The numbers that follow are not calculations or measurements: all are machine-learned estimates of what the specified method would give. Some random noise has been added.

Method: surrogate r2SCAN+rVV10; property: relaxed interfacial work of separation; structure: the Pd (111)/baddeleyite-type HfO$_2$ (111) interface after the addition of N at a dose of 6.2e14 cm^-2 (remark: this method failed a lab check: a work of adhesion's change between two substrates); value: about 0.8 J/m².
Q: What is the surrogate HSE06 hybrid DFT binding energy of the complex for neutral pair from neutral constituents (positive means attraction) for a Nb–Cl defect pair (Nb$_{\mathrm{Ti}}$–Cl$_{\mathrm{O}}$) in tetragonal strontium titanium oxide (No. 140)? A: 0.2 eV.
When the Al_i defect trapped by a vacant site bordered by one N in substitutional positions in diamond-cubic Ge (Fd-3m) is treated with surrogate HSE06 hybrid DFT, the neutral-interstitial binding energy is 5.5 eV.
Property: interstitial-to-cluster binding energy; system: the complex formed when an extra S atom between lattice sites joins the vacancy-dopant cluster As2V in diamond cubic Si (Fd-3m) (remark: all defects neutral); surrogate HSE06 hybrid DFT value: 3.4 eV.
Our surrogate HSE06 hybrid DFT estimate of the pair binding energy (positive = bound) for neutral defects for the C_{i}–Co_{Si} complex in diamond cubic elemental silicon (Fd-3m, #227) is 2.2 eV.
Entry for an interface holding 3/4 ML of B between Ir (001) and β-gallia-type Al$_2$O$_3$ (100) (remark: not checked against measurements): surrogate r2SCAN meta-GGA relaxed work of separation (cost per unit area of detaching the film, with the impurity on the more favourable face) = 0.41 J/m².
Note on the TiN (001)/Hf-terminated SrHfO$_3$ (101) stack with 4.5 atoms of O per square nanometre between the layers (remark: not checked against measurements): work of separation (relaxed separated slabs minus the joined interface, per unit area, with the impurity on its preferred side) with surrogate r2SCAN meta-GGA is about 0.98 J/m².
For the Au interstitial located at the Si (111)/CoSi$_2$ boundary (remark: an idealized interface), surrogate r2SCAN meta-GGA gives the dopant segregation energy (positive if the dopant prefers the semiconductor interior to every interface site) as -1.1 eV.
Within surrogate r2SCAN meta-GGA, the minimum segregation energy (interface minus semiconductor interior, at the most favourable site) for an extra Cl atom between lattice sites located at the Si (100)/Hf$_3$Si$_2$ boundary (remark: an idealized interface) comes to -3.28 eV.
The surrogate r2SCAN meta-GGA prediction for the dopant segregation energy of an interstitial Ni atom at the buried interface of ScB$_2$-covered Si (100) (remark: an idealized interface) is -1.6 eV.
Density functional theory with surrogate HSE06 hybrid DFT puts the binding energy (positive if they attract) (between neutral defects) for the copper-selenium pair (Cu(i)–Se(O)) in α-quartz germanium dioxide at about -0.3 eV.
For the vacancy-dopant cluster binding energy (amount by which the neutral cluster lies below all its isolated neutral parts) of a single P2SV defect in diamond cubic Si, surrogate HSE06 hybrid DFT yields about 6.44 eV.
